Estimates, from a fitted model

ML-estimated band gap energy [eV]:
Rb₂AgBiH₀.₃₆I₅.₆₄ | 1.8
Ga2BiTe4 | 0.66
SmGd2IO4 | 4.3
Na₂Zn₃Si₂S₈ | 3.7
Hf0.6Zr1.4O4 | 5.1
Ce2V2HO9 | 2.5
InBi2O4Br | 2.3
Dy₃Al₀.₅SiS₆.₂₅Se₀.₇₅ | 2.5
Zn₀.₆Hg₀.₄Se (R3m) | 1.0
Bi₀.₇₇Sb₁.₂₃Te₂S | 0.32
KScSe₂ | 2.4
Cs₅Tl₃O | 0.52
Tl₂Cu₀.₄Ag₁.₆GeSe₄ | 1.4
In₂FeO₄ (Fd3̄m) | 1.9
Ga₂Ge₀.₂₅Sn₀.₇₅S | 1.0
Zn4HgSe3S8 | 2.1
AgGaGeS₃.₂Se₀.₈ | 2.7
La0.7Cs2NaY0.3I6 | 3.9
Cs₂Zr₀.₃Hf₀.₇I₆ (Fm3̄m) | 2.4
Ce₂Ag₈I₁₈O₅₃ | 2.6
Ca₂FeOs₀.₉₆Ir₀.₀₄O₆ | 1.2
DyNb₀.₄O₄Sb₀.₆ | 4.1
Cs₄CaBr₆ | 6.4
Zn0.98Fe0.02S | 3.6